Approximate values from a learned model for materials that may not exist.

Task: estimate the ML-r2SCAN meta-GGA result for amorphous Al–Ta–O (19 at.% Al, 15 at.% Ta and 66 at.% O) (remark: a learned potential made the glass).
Answer: zero-frequency dielectric constant 12.1

Task: estimate the ML-r2SCAN+rVV10 result for monolayer SnS on Re(10-10).
Answer: unrelaxed interfacial cleavage energy 3.11 J m⁻²

Task: estimate the ML-r2SCAN+rVV10 result for amorphous W50Si35Y15 oxynitride with 15% N (remark: a learned potential made the glass).
Answer: density ρ 5.21 g/cc

Q: What does ML-DD-RSH-CAM give for oxygen-site nitrogen (N_O) in triclinic RbPt(SO4)2 [P-1] (remark: further charges may be stable)?
A: The (0/-) thermodynamic transition level above the valence band edge is 2.95 eV.

Q: What does ML-HSE06 hybrid DFT give for amorphous Al–Si–Ti–O (25.1 at.% Al, 10.9 at.% Si, 1.5 at.% Ti and 62.5 at.% O) (remark: a learned potential made the glass)?
A: The predicted E_g including tail states is 4.69 eV.

Task: estimate the ML-HSE06 + spin-orbit coupling result for the In0.3125Ga0.6875As0.75Sb0.25–In0.3125Al0.6875As0.9375Sb0.0625 heterointerface, coherently strained to (001)-oriented InAs (remark: this method failed a lab check).
Answer: conduction band offset (In0.3125Al0.6875As0.9375Sb0.0625 relative to In0.3125Ga0.6875As0.75Sb0.25) 0.64 eV

Task: estimate the ML-r2SCAN meta-GGA result for the (11-20) rhombohedral NaTa7Sn2C6 surface [R3m].
Answer: WF 3.76 eV

Q: What does ML-r2SCAN meta-GGA give for V3Si on c-BN(110)?
A: The interfacial energy is 3.41 J m⁻².

Task: estimate the ML-r2SCAN+rVV10 with HSE06 band edges result for 1L ZrS3 supported on Os (0001) (remark: this method failed a lab check).
Answer: electron Schottky barrier 0.14 eV

Task: estimate the ML-r2SCAN+U, with HSE06's ε∞ result for SrLa2CoO6 [Cmmm].
Answer: static ε_r 28.6

Task: estimate the ML-r2SCAN with HSE06's shift result for amorphous Si–La–Ti–O (20.6 at.% Si, 9.1 at.% La, 5.2 at.% Ti and 65.2 at.% O) (remark: a learned potential made the glass; this method failed a lab check).
Answer: predicted Tauc band gap 4.66 eV

Q: What does ML-r2SCAN, quasi-harmonic to first order give for CaCd2N2 [I4/mcm]?
A: The r2SCAN-calculated average linear thermal expansivity at T = 300 K is 15.2 ppm/°C.

Q: What does ML-r2SCAN and r2SCAN+rVV10 give for triclinic Fe(Si4H4N8)(SeSiN)2·2H2O [P-1]?
A: The static ε_r is 5.63.

Task: estimate the ML-HSE06 + spin-orbit coupling result for the GaSb0.625P0.375–MgS heterointerface, coherently strained to (001)-oriented GaAs0.375Sb0.625 (remark: this method failed a lab check).
Answer: valence band offset (GaP0.375Sb0.625 relative to MgS) 2.40 eV

Task: estimate the ML-r2SCAN+rVV10 result for trigonal K3Tl(TeO3)2 [P3].
Answer: formation energy per atom -1.50 eV per atom

Task: estimate the ML-r2SCAN meta-GGA result for a neutral vacant nitrogen site (Va_N) in orthorhombic Ag3IrN [Cmcm] (at the N-rich extreme).
Answer: defect formation enthalpy ΔH_f 0.76 eV

Q: What does ML-HSE06 hybrid DFT give for orthorhombic LiPdSbS4 [Imma]?
A: The predicted band gap is 1.04 eV.

Task: estimate the ML-r2SCAN+rVV10 result for amorphous SbSeS (atomic ratio Sb:Se:S = 37:50:13) (remark: a learned potential made the glass).
Answer: energy of formation ΔE_f -0.17 eV per atom

Task: estimate the ML-r2SCAN+rVV10 with HSE06 band edges result for the Cu3Au (111)–α-cristobalite-structured SiO2 (001) interface.
Answer: electron Schottky barrier 3.54 eV

Q: What does ML-r2SCAN with HSE06 band edges give for O vacancy in Si7GeO16 [Immm] (in the growth that favours it most) (remark: further charges may be stable)?
A: The formation energy (E_F = E_g/2) is 3.05 eV.

Task: estimate the ML-r2SCAN meta-GGA result for the (1 0 1) orthorhombic VCrB surface [Pnma].
Answer: WF 4.19 eV

Q: What does ML-r2SCAN meta-GGA give for a neutral Se vacancy in LaPt3Se4 [Cm] (Se-rich)?
A: The defect formation enthalpy ΔH_f is 2.27 eV.

Task: estimate the ML-r2SCAN meta-GGA result for W3Ba in contact with amorphous SiO2 (remark: a learned potential made the glass; this method failed a lab check).
Answer: EWF 2.91 eV

Q: What does ML-DD-RSH-CAM give for bismuth-site tin (Sn_Bi) in BGO (Bi4Ge3O12) (remark: further charges may be stable)?
A: The (0/-) thermodynamic transition level above the valence band edge is 3.15 eV.